Estimated by a model fitted to DFT

When Nb₅B₆ (010) [Cmmm] on top of BiOI (001) [P4/nmm] is calculated with ML-estimated r2SCAN+rVV10 (remark: this method failed a lab check: work of separation), the work of separation is 1.04 J/m². When ScGe₂ (021) [Cmcm] on top of AgCuS (110) [Cmcm] is calculated with ML-estimated r2SCAN+rVV10 (remark: this method failed a lab check: work of separation), the work of separation is 1.42 J/m². We ran ML-estimated r2SCAN+rVV10 on VIr₃ (110) [Pm3̄m] on top of TiO₂ (110) [P4₂/mnm] (remark: this method failed a lab check: work of separation) and found that its work of separation is 1.66 J/m². When Au (110) [Fm3̄m] on top of Pm (0001) [P6₃/mmc] is calculated with ML-estimated r2SCAN+rVV10, the work of separation is 3.26 J/m².